These calculated values have been blurred a little, so none is exact.

For the W_sep (unrelaxed) for a-HfO2 covered by crystalline Ta3TiN4, with 4.5 interfacial O atoms per nm² (remark: a learned potential made the glass), the approximate r²SCAN value is 5.10 J/m2.
The predicted Wad (unrelaxed) for 1L GaS on a Mo (110) electrode, using approximate r2SCAN+rVV10, is 2.02 J/m2.
With approximate r2SCAN+rVV10, the Wad (unrelaxed) for 1L α-In2Se3 (tetrahedral In down) on an Y (0001) electrode (remark: the sheet didn't stay whole) is 5.36 J/m2.
[approximate r²SCAN] The W_sep (unrelaxed) for AlPt on amorphous SiO2 (remark: a learned potential made the glass) is 1.0 J/m2.
Next is a-Al2O3 covered by Pt3Ni (remark: a learned potential made the glass), where approximate r²SCAN puts the W_sep (unrelaxed) at about 1.81 J/m2.
Result for a-HfSiO4 covered by crystalline NbTaC2 (remark: a learned potential made the glass), approximate r²SCAN level, W_sep (unrelaxed): about 1.13 J/m2.
If you need the W_sep (unrelaxed) for a-ZrO2 covered by crystalline Nb3Al, with 7 interfacial O atoms per nm² (remark: a learned potential made the glass), approximate r²SCAN gives 3.12 J/m2.
For a system consisting of monolayer WSi2N4 on Sn(100), the approximate r2SCAN+rVV10 Wad (unrelaxed) is 0.35 J/m2.
